Surrogate-model predictions

formula  case  functional  binding energy associated with Se_O(0) + Si_Hf(0) → Se_O–Si_Hf(0) [eV]
baddeleyite-type HfO2  nearest-neighbour pair of Se at a site normally held by O and Si on the Hf sublattice  estimated HSE06  1.87